crystal, method, remark, work of separation [J m-2]
Rh(111) on MgB2(10−11) (aluminium diboride structure), ML-r2SCAN+rVV10, this method failed a lab check, 4.08
Mg(0001) on GeO2(0001) (quartz structure), ML-r2SCAN+rVV10, this method failed a lab check, 1.45
Sr (001) bonded to Sr-terminated SrHfO3 (101), ML-r2SCAN+rVV10, this method failed a lab check, 0.88
In(101) on TiSi2(111) (C49 structure), ML-r2SCAN+rVV10, this method failed a lab check, 1.26